Within ML-r2SCAN+rVV10, Imma Zn2SnO4(001) [spinel (100)] on F-43m GaSb(110), fit 2 is found to have an interface dipole barrier of -0.27 eV.

R-3m RbLaO2(10-14) on Pnma BiCuS2(100), fit 2 was studied in ML-r2SCAN+rVV10, where its interface dipole barrier equals -1.94 eV.

Fm-3m Cu(110) on P63/mmc MoS2(0001) was studied in ML-r2SCAN+rVV10, where its interface dipole barrier equals -0.25 eV.

Within ML-r2SCAN+rVV10, chalcopyrite MgGeP₂(101)/cubic Ge(111) is found to have an interface dipole barrier of -0.63 eV.

rhombohedral ZnPtF₆(011̄2)/rhombohedral FeBO₃(0001) was studied in ML-r2SCAN+rVV10, where its interface dipole barrier equals 0.69 eV.

Within ML-r2SCAN+rVV10, I-42d CuGaSe2(110) on I4/mmm Sr2TiO4(001), fit 2 is found to have an interface dipole barrier of 2.88 eV.

Within ML-r2SCAN+rVV10, tetragonal NbAs(001)/cubic Gd₂O₃(110) is found to have an interface dipole barrier of 2.61 eV.

monoclinic Ga₂O₃(100)/cubic BaO(100) was studied in ML-r2SCAN+rVV10, where its interface dipole barrier equals 2.48 eV.

rutile RuO₂(100)/orthorhombic BaSiO₃(001) was studied in ML-r2SCAN+rVV10, where its interface dipole barrier equals 2.49 eV.

Within ML-r2SCAN+rVV10, rhombohedral Sb(011̄5)/cubic BeSe(110) is found to have an interface dipole barrier of -0.20 eV.

Within ML-r2SCAN+rVV10, Pu2C3-type Y₂C₃(110)/tetragonal CuInS₂(101) is found to have an interface dipole barrier of -2.27 eV.

Within ML-r2SCAN+rVV10, Fm-3m ZrN(100) on Fdd2 Ag2O3(010) is found to have an interface dipole barrier of -3.68 eV.